- amorphous Ca75La25 oxide: ML-r2SCAN with HSE06's shift (remark: a learned potential made the glass; this method failed a lab check) estimated E_Tauc 4.44 eV
- melt-quenched amorphous Sb0.69S0.31: ML-r2SCAN with HSE06's shift (remark: a learned potential made the glass; this method failed a lab check) estimated E_Tauc 0.42 eV
- melt-quenched amorphous B0.76Ca0.24O1.38: ML-r2SCAN with HSE06's shift (remark: a learned potential made the glass; this method failed a lab check) estimated E_Tauc 7.04 eV
- melt-quenched amorphous Hf0.86Si0.14O2: ML-r2SCAN with HSE06's shift (remark: a learned potential made the glass; this method failed a lab check) estimated E_Tauc 5.60 eV
- amorphous Nb41Ta41La18 oxide: ML-r2SCAN with HSE06's shift (remark: a learned potential made the glass; this method failed a lab check) estimated E_Tauc 4.43 eV
- melt-quenched amorphous Sn0.6Ge0.12S0.28: ML-r2SCAN with HSE06's shift (remark: a learned potential made the glass; this method failed a lab check) estimated E_Tauc 0.27 eV
- amorphous B47Hf31Ti22 oxynitride with 5% N: ML-r2SCAN with HSE06's shift (remark: a learned potential made the glass; this method failed a lab check) estimated E_Tauc 4.11 eV
- amorphous Ge24S57Se19: ML-r2SCAN with HSE06's shift (remark: a learned potential made the glass; this method failed a lab check) estimated E_Tauc 2.21 eV
- melt-quenched amorphous Ta0.61Al0.39O2.11: ML-r2SCAN with HSE06's shift (remark: a learned potential made the glass; this method failed a lab check) estimated E_Tauc 4.85 eV
- amorphous Sb27Si47Se26: ML-r2SCAN with HSE06's shift (remark: a learned potential made the glass; this method failed a lab check) estimated E_Tauc 0.87 eV
- melt-quenched amorphous Zr0.48Te0.27W0.25O2.25: ML-r2SCAN with HSE06's shift (remark: a learned potential made the glass; this method failed a lab check) estimated E_Tauc 3.97 eV
- melt-quenched amorphous Hf0.45Si0.33Mg0.22O1.78: ML-r2SCAN with HSE06's shift (remark: a learned potential made the glass; this method failed a lab check) estimated E_Tauc 5.92 eV
- amorphous Hf64Si27Sr9 oxynitride with 55% N: ML-r2SCAN with HSE06's shift (remark: a learned potential made the glass; this method failed a lab check) estimated E_Tauc 3.49 eV
- amorphous Ti69Al31 oxide: ML-r2SCAN with HSE06's shift (remark: a learned potential made the glass; this method failed a lab check) estimated E_Tauc 4.09 eV
- melt-quenched amorphous Hf0.81Nb0.19O2.095: ML-r2SCAN with HSE06's shift (remark: a learned potential made the glass; this method failed a lab check) estimated E_Tauc 4.39 eV
- melt-quenched amorphous Zr0.74Y0.19Nb0.07O1.94: ML-r2SCAN with HSE06's shift (remark: a learned potential made the glass; this method failed a lab check) estimated E_Tauc 4.72 eV
- melt-quenched amorphous SiInOxNy (Si:In = 72:28, O:N = 32:68): ML-r2SCAN with HSE06's shift (remark: a learned potential made the glass; this method failed a lab check) estimated E_Tauc 3.44 eV
- melt-quenched amorphous La0.4Al0.34Ta0.26O1.76: ML-r2SCAN with HSE06's shift (remark: a learned potential made the glass; this method failed a lab check) estimated E_Tauc 5.27 eV
- amorphous Si66Ir34 oxynitride with 21% N: ML-r2SCAN with HSE06's shift (remark: a learned potential made the glass; this method failed a lab check) estimated E_Tauc 3.94 eV
- melt-quenched amorphous Ta0.79Ba0.21O2.185: ML-r2SCAN with HSE06's shift (remark: a learned potential made the glass; this method failed a lab check) estimated E_Tauc 4.79 eV
- melt-quenched amorphous Zr0.28Hf0.27Al0.23Ta0.22O1.995: ML-r2SCAN with HSE06's shift (remark: a learned potential made the glass; this method failed a lab check) estimated E_Tauc 4.98 eV
- melt-quenched amorphous Ti0.72Al0.21Hf0.07O1.895: ML-r2SCAN with HSE06's shift (remark: a learned potential made the glass; this method failed a lab check) estimated E_Tauc 4.09 eV
- amorphous Mo94Si6 oxynitride with 24% N: ML-r2SCAN with HSE06's shift (remark: a learned potential made the glass; this method failed a lab check) estimated E_Tauc 3.27 eV
- amorphous B55Al26Si19 oxide: ML-r2SCAN with HSE06's shift (remark: a learned potential made the glass; this method failed a lab check) estimated E_Tauc 7.25 eV